1. MnTe(11-20) deposited on BaSrTi2O6(110) [perovskite (100)]: ML-r²SCAN+rVV10 with HSE06 band edges valence offset (film less substrate) 3.00 eV
2. Cu2CdSiS4(010) deposited on CaMg2Sb2(0001): ML-r²SCAN+rVV10 with HSE06 band edges valence offset (film less substrate) -1.63 eV
3. Cu3NbS4(110) deposited on BaNiF6(10-10): ML-r²SCAN+rVV10 with HSE06 band edges valence offset (film less substrate) 3.05 eV
4. NaN3(01-12) deposited on Bi4Si3O12(100): ML-r²SCAN+rVV10 with HSE06 band edges valence offset (film less substrate) 0.92 eV